Values estimated by a neural network for real and hypothetical materials (not simulated directly):

When Y4ZnO9 (R3, #146) is calculated with ML-DFT (r2SCAN), the lattice contribution to the thermal conductivity at 300 K (directional average, single isotope per element, r2SCAN + BTE) is 3.3 W m⁻¹ K⁻¹.
When Ca2Ga2CoIr (I-4m2) is calculated with ML-DFT (r2SCAN), the heat of formation is -0.48 eV atom⁻¹.
When NiGeO3 (Pmma, #51) is calculated with ML-GW (G0W0 from r²SCAN), the estimated band gap Eg is 2.82 eV.
When ordered Rb0.25Li0.75PoO3 (Cmme, #67) is calculated with ML-DFT (r2SCAN), the compression modulus is 82 GPa.